ML-r2SCAN+D3 predicts that amorphous antimony-sulfur (8 at.% Sb and 92 at.% S) (remark: a learned potential made the glass) has a formation energy per atom of 0.02 eV/atom.

ML-r²SCAN predicts that amorphous Si<sub>28.4</sub>Al<sub>10.5</sub>O<sub>38.5</sub>N<sub>22.6</sub> (remark: a learned potential made the glass) has a formation energy per atom of -2.18 eV/atom.

ML-r2SCAN+D3 gives amorphous germanium-arsenic-sulfur (32 at.% Ge, 17 at.% As and 51 at.% S) (remark: a learned potential made the glass) a formation energy per atom of -0.16 eV/atom.

ML-r²SCAN gives amorphous Mg<sub>24.7</sub>Si<sub>16.6</sub>La<sub>1.3</sub>O<sub>52.9</sub>N<sub>4.6</sub> (remark: a learned potential made the glass) a formation energy per atom of -2.79 eV/atom.

ML-r2SCAN+D3 predicts that amorphous Sb42Ga8Se50 (remark: a learned potential made the glass) has a formation energy per atom of -0.22 eV/atom.

ML-r²SCAN gives amorphous Y54Sc37As9 oxide (remark: a learned potential made the glass) a formation energy per atom of -3.43 eV/atom.

ML-r2SCAN+D3 gives amorphous germanium-silicon-selenium-sulfur (10 at.% Ge, 28 at.% Si, 48 at.% Se and 14 at.% S) (remark: a learned potential made the glass) a formation energy per atom of -0.36 eV/atom.

ML-r2SCAN+D3 predicts that amorphous tantalum-sulfur (23 at.% Ta and 77 at.% S) (remark: a learned potential made the glass) has a formation energy per atom of -0.66 eV/atom.